Estimates from a network trained on simulations for materials that may not exist (not calculations)

According to ML-r²SCAN, Ti$_{2}$Ag (space group Cmcm, #63) has a reflectance (633 nm) of 59 %.